Within ML-r2SCAN meta-GGA, Hf3TiCaN5 in R3m is found to have a bulk modulus of 232 GPa.
TlHf6Li16F43 in P-1 was studied in ML-r2SCAN meta-GGA, where its effective mass of holes equals 25 m_0.
In2Te2Se in I41md was studied in ML-HSE06 hybrid DFT, where its electronic dielectric constant equals 5.8.
Within ML-r2SCAN+U and HSE06, Zr4Ni15O24 in P-3m1 is found to have an electronic dielectric constant of 4.7.
Within ML-r2SCAN meta-GGA, CrIn2O6 in P212121 is found to have a ΔHf of -1.7 eV per atom.
Mg0.75Cd0.25S/Ge (substrate: Zn0.875Cd0.125Se(001)) was studied in ML-HSE06 with spin–orbit coupling (remark: this method failed a lab check), where its valence-band edge of Cd0.25Mg0.75S above that of Ge equals -2.4 eV.
CsGeBr3 in R3m was studied in ML-r2SCAN+rVV10 (remark: without LO-TO splitting), where its ω_max(Γ) equals 165 1/cm.
Within ML-HSE06 hybrid DFT, ordered Zn0.5Hg0.5F2 in Cmc21 is found to have a predicted band gap Eg of 3.5 eV.
Within ML-r2SCAN+rVV10, Tl2Pa2Sr2Na4Te9Se in C2/c (T = 300 K) is found to have a kL (no isotope scattering) of 0.6 W m⁻¹ K⁻¹.
GaSb0.5As0.5/MgTe0.5S0.5 (substrate: InAs(001)) was studied in ML-HSE06 with spin–orbit coupling (remark: this method failed a lab check), where its valence-band edge of GaAs0.5Sb0.5 above that of MgS0.5Te0.5 equals 1.5 eV.
Within ML-r2SCAN+rVV10, Bi2La2Ba in P4/mbm is found to have a predicted band gap Eg of 0.0 eV.
Within an ML model of a dielectric-dependent hybrid with spin–orbit coupling, SrZr0.25Ge0.75O3/Ba0.5Pb0.5TiO3 on LaAl0.5In0.5O3(001) (remark: this method failed a lab check) is found to have a conduction-band edge of Ba0.5Pb0.5TiO3 above that of SrZr0.25Ge0.75O3 of -1.0 eV.
a Ga2NiLa(001) slab in Cmmm was studied in ML-r2SCAN meta-GGA, where its surface energy per unit area equals 1.3 J m⁻².
Cd2Th5Ce5Te8 in P4/mmm was studied in ML-r2SCAN+rVV10, where its predicted band gap Eg equals 0.0 eV.
Within ML-r2SCAN and HSE06, K3NbTi2O8 in P-3m1 is found to have an electronic dielectric constant of 3.4.
The (01-12) surface of CuY3 in R3m was studied in ML-r2SCAN meta-GGA, where its surface energy per unit area equals 1.1 J m⁻².
TbGeSe3 in R-3 was studied in ML-HSE06+D3 (remark: 4f levels left out), where its predicted band gap Eg equals 2.0 eV.
Within ML-r2SCAN meta-GGA, a neutral missing Rh atom in Rh5Sc3P2 in P4/mbm (under rhodium-rich conditions) is found to have a ΔEf of 1.5 eV.
Within ML-vdW-DF3-opt2, OsSbS in P21/c is found to have a predicted band gap Eg of 1.0 eV.
The (211) surface of CrMn in Pm-3m was studied in ML-r2SCAN meta-GGA, where its work function φ equals 3.9 eV.
Within ML-r2SCAN+rVV10, orthorhombic BaAg2(011) on a tetragonal HgCdTe2(100) [zincblende (110)] substrate (remark: this method failed a lab check) is found to have a work of separation of 1.1 J m⁻².
a Zr2LaBr11(100) slab in Ibam (from the bulk band edges) was studied in ML-HSE06 hybrid DFT, where its ionisation energy equals 7.8 eV.
Within ML-r2SCAN+rVV10 with HSE06 band edges, cubic antiperovskite Ca3PN(100)/orthorhombic ScAlN2(010) [wurtzite (10-10)] is found to have a valence-band edge of Ca3PN above that of ScAlN2 of 1.8 eV.
Within ML-r2SCAN meta-GGA, Ta as a dilute alloying solute in face-centered cubic Al is found to have an E_sol relative to the pure solute element of -0.7 eV.
non-crystalline Ga–Sb–Se–S (14 at.% Ga, 15 at.% Sb, 67 at.% Se and 4 at.% S) was studied in ML-r2SCAN with HSE06's shift (remark: a learned potential made the glass; this method failed a lab check), where its predicted optical band gap (Tauc) equals 1.3 eV.
a VTe2(01-13) slab in P-3m1 was studied in ML-vdW-DF3-opt2, where its surface energy per unit area equals 0.3 J m⁻².
SmCuIn2 in I4/mmm was studied in ML-r2SCAN meta-GGA, where its bulk modulus equals 71 GPa.
Within ML-r2SCAN with HSE06's shift, non-crystalline Ge–Se–S (62 at.% Ge, 20 at.% Se and 18 at.% S) (remark: a learned potential made the glass; this method failed a lab check) is found to have a predicted optical band gap (Tauc) of 0.6 eV.
Within ML-r2SCAN meta-GGA, amorphous Hf79La15Co6 oxynitride with 44% N (remark: a learned potential made the glass) is found to have a total dielectric constant (electronic + ionic) of 24.
Ga4Al in I4/m was studied in ML-r2SCAN meta-GGA, where its Drude plasma frequency equals 9.9 eV.
In3Cs2Si54Sb9 in F-43m was studied in ML-DFT-LDA, where its ΔHf equals 0.0 eV per atom.
A substitutional Al impurity at the Hf site in HfO2 in Pca21 was studied in ML-HSE06 hybrid DFT (remark: further charges may be stable), where its (0/-) defect level above the top of the valence band equals 0.9 eV.